Within ML-r2SCAN+rVV10, Mn2Zr3Se8 in C2/m, no. 12 is found to have a mean electron mass of 0.56 electron masses.
Within ML-r2SCAN+U+rVV10, CeMnVH8Cl4 in P-1, no. 2 is found to have a mean electron mass of 31 electron masses.
CsMgPO4·6H2O in Pmn2_1, no. 31 was studied in ML-r2SCAN+rVV10, where its mean electron mass equals 0.49 electron masses.
Within ML-r2SCAN+U, NiZnCr4O8 in F-43m, no. 216 is found to have a mean electron mass of 3.9 electron masses.
Within ML-r2SCAN+rVV10, C13H11BaCl2NO5 in P2_1, no. 4 is found to have a mean electron mass of 8.3 electron masses.
Y3AuO6 in P2/m, no. 10 was studied in ML-DFT (r2SCAN), where its mean electron mass equals 1.33 electron masses.
Within ML-r2SCAN+U, BaLuFe2O5 in P2_1/c, no. 14 is found to have a mean electron mass of 5.5 electron masses.
Within ML-DFT (r2SCAN), CaAg4F6 in P1, no. 1 is found to have a mean electron mass of 0.58 electron masses.
Within ML-r2SCAN+rVV10, C6H8Cl2N2Pt in P2/c is found to have a mean electron mass of 3.3 electron masses.
Within ML-r2SCAN+rVV10, H4C15N9F9 in Cmm2, no. 35 is found to have a mean electron mass of 5.1 electron masses.
Within ML-DFT (r2SCAN), Na2HoWO4(PO4) in Ibca, no. 73 is found to have a mean electron mass of 3.7 electron masses.
Ba2RuS5 in Pnma, no. 62 was studied in ML-DFT (r2SCAN), where its mean electron mass equals 2.66 electron masses.
Within ML-HSE06 with spin-orbit coupling where it matters, over all directions, CdMn3S4 in P-43m, no. 215 is found to have a mean electron mass of 0.49 electron masses.
Within ML-DFT (r2SCAN), BaSr3Ac4Tc4N16 in P21 is found to have a mean electron mass of 2.29 electron masses.
Cs2InBr5 in P-1 was studied in ML-r2SCAN+rVV10, where its mean electron mass equals 0.63 electron masses.
Within ML-r2SCAN+rVV10, C20H28Se4 in P2_12_12_1, no. 19 is found to have a mean electron mass of 2.9 electron masses.
Rb2Ce2HfSe6 in P3, no. 143 was studied in ML-r2SCAN+rVV10, where its mean electron mass equals 4.3 electron masses.
Within ML-r2SCAN+U, LaCo2PaO6 in R-3, no. 148 is found to have a mean electron mass of 11.1 electron masses.
GaAlTe3 in Cmc2_1, no. 36 was studied in ML-DFT (r2SCAN), where its mean electron mass equals 0.40 electron masses.
Within ML-DFT (r2SCAN), LaCuSeS in I-4, no. 82 is found to have a mean electron mass of 0.66 electron masses.
neodymium tungstate in C2/c, no. 15 was studied in ML-DFT (r2SCAN), where its mean electron mass equals 2.9 electron masses.
Ba2BiTaS6 in P21/c was studied in ML-r2SCAN+rVV10, where its mean electron mass equals 0.39 electron masses.
Within ML-DFT (r2SCAN), CsAsIF3 in C2/m, no. 12 is found to have a mean electron mass of 1.26 electron masses.
Li3AgB20Se16S16 in P-1 was studied in ML-DFT (r2SCAN), where its mean electron mass equals 1.68 electron masses.
Within ML-DFT (r2SCAN), LaYCrO6 in Pc, no. 7 is found to have a mean electron mass of 10.1 electron masses.
Ni2Sc5SbO12 in I212121 was studied in ML-r2SCAN+U, where its mean electron mass equals 0.95 electron masses.
K3Na2Mg2F13 in Pc was studied in ML-DFT (r2SCAN), where its mean electron mass equals 14.5 electron masses.
Within ML-r2SCAN+rVV10, RbInGeCl6 in P312 is found to have a mean electron mass of 1.07 electron masses.
Cd5TeSe4 in P3, no. 143 was studied in ML-DFT (r2SCAN), where its mean electron mass equals 0.105 electron masses.
Ba2Pd3O8 in R-3m, no. 166 was studied in ML-DFT (r2SCAN), where its mean electron mass equals 2.46 electron masses.
Mg2GaCr3S8 in R-3m, no. 166 was studied in ML-DFT (r2SCAN), where its mean electron mass equals 0.74 electron masses.
Within ML-r2SCAN+U+rVV10, LiTi2Cl6 in C2/m, no. 12 is found to have a mean electron mass of 6.4 electron masses.